{"formula": "AlRhO3", "sg": "Cmcm", "xc": "ML-r²SCAN", "predicted min. direct gap [eV]": 1.94}
{"formula": "CdHgTe2", "sg": "Cm", "xc": "ML-r²SCAN+rVV10 and r²SCAN", "maximum piezoelectric coupling k² for the thickness mode [%]": 0.09}
{"formula": "MnCs2P4O12", "sg": "P2_1/c", "xc": "ML-r²SCAN+U", "maximum sphere-projected spin moment [μB]": 4.34}
{"formula": "AuNa2K3P2", "sg": "P6_3/mmc", "xc": "ML-r²SCAN+rVV10", "TD derived from the average phonon frequency [K]": 259}
{"formula": "Cd8Al6Si4C3O3", "sg": "P2/m", "xc": "ML-r²SCAN", "negative ratio of transverse to axial strain": 0.274}
{"formula": "TiCdLi2O4", "sg": "I-42m", "xc": "ML-r²SCAN+SOC", "electronic band gap at the r2SCAN+SOC level [eV]": 3.72}
{"formula": "Hf2MgCs2Se6", "sg": "C2/m", "xc": "ML-r²SCAN+rVV10 shifted to the HSE06 gap", "refractive index n (λ = 589 nm)": 2.71}
{"formula": "NiAg2(NH3)2(CN)4", "sg": "C2/c", "xc": "ML-r²SCAN+rVV10", "width of the largest phonon bandgap [1/cm]": 1498}